Rough figures, taken from calculations and perturbed at random

* monoclinic HfO2, Zr substituting for Hf immediately neighbouring one La atom in place of a host Hf atom: approximate HSE06 (remark: the host may rearrange around La_Hf(+1)) binding energy (positive if they attract) (La_Hf(+1) + Zr_Hf(0) → La_Hf–Zr_Hf(+1)) -0.23 eV